Output of a DFT surrogate (not simulated directly)

| Crystal | Space group | Functional | Estimated band gap [eV] |
|---|---|---|---|
| rhombohedral SrThN₂ | R3̄m, #166 | ML-HSE06 | 1.81 |
| trigonal AgMnF₆ | P3̄1c, #163 | ML-HSE06 | 1.60 |
| tetragonal Mg₉Ni₄Mn₅Sn₉ | I4̄m2, #119 | ML-HSE06 | 0.00 |
| orthorhombic MgHgBrCl | Cmcm, #63 | ML-GW (G₀W₀@r2SCAN) | 3.02 |
| Li3EuMg2Sb3 | Pnma | ML-HSE06 | 0.90 |
| orthorhombic Bi₂Ti₃O₉ | Pca2₁, #29 | ML-HSE06 | 3.64 |
| monoclinic HfTaO₃N | P2₁, #4 | ML-HSE06 | 4.17 |
| orthorhombic PdSc₂O₄ | Pbcn, #60 | ML-HSE06 | 2.85 |
| Ga2SiS | Pmma | ML-HSE06+D3 | 0.97 |
| orthorhombic Rb₇NbAs₄ | Pmn2₁, #31 | ML-HSE06 | 1.61 |
| Pb2Se3 | P4/mbm | ML-HSE06 | 0.06 |
| rhombohedral CdMn₃Cl₈ | R3̄m, #166 | ML-HSE06 | 4.56 |
| trigonal HgW₂Se₄ | P3̄m1, #164 | ML-HSE06 | 1.09 |
| Ag4Te3Se2S6 | R-3m | ML-HSE06 | 0.12 |
| orthorhombic SrFeS₂F | Pnnm, #58 | ML-HSE06 | 1.86 |
| tetragonal ZnAl₂SiN₄ | I4̄2m, #121 | ML-HSE06 | 4.59 |
| trigonal CoCrSO₆ | P3̄1c, #163 | ML-HSE06 | 2.91 |
| trigonal ZnNbIrO₆ | P3̄1c, #163 | ML-HSE06 | 1.06 |
| AgScHf5Zr14O39 | P1 | ML-HSE06 | 2.77 |
| monoclinic strontium orthosilicate | C2/c, #15 | ML-GW (G₀W₀@r2SCAN) | 7.12 |
| monoclinic lutetium tantalate | P2/c, #13 | ML-HSE06 | 5.78 |
| monoclinic Fr₂PdF₄ | P2₁/c, #14 | ML-HSE06 | 4.12 |
| Hf2RuP2 | P63/mmc | ML-HSE06 | 0.00 |
| orthorhombic sodium thioarsenate | Fdd2, #43 | an ML model of an optimally tuned hybrid with spin-orbit coupling | 4.10 |
| C14H13N3O8 | P-1 | ML-HSE06 | 3.27 |
| Rb2TaNiSe4 | Fddd | ML-G0W0 with spin-orbit coupling | 2.02 |
| orthorhombic PbMn₂HfO₈ | Cmmm, #65 | ML-HSE06 | 2.02 |
| orthorhombic europium(II) borohydride | Pbcn, #60 | ML-HSE06 | 3.52 |
| Y2NiIr4Ga3 | P-4m2 | ML-HSE06 | 0.00 |
| rhombohedral RbRhIn₂H₈ | R3̄, #148 | ML-HSE06 | 2.22 |
| monoclinic Al₇O₂F₁₇ | C2, #5 | ML-HSE06 | 7.79 |
| tetragonal CaCu₂SiGe | P4/nmm, #129 | ML-HSE06 | 0.00 |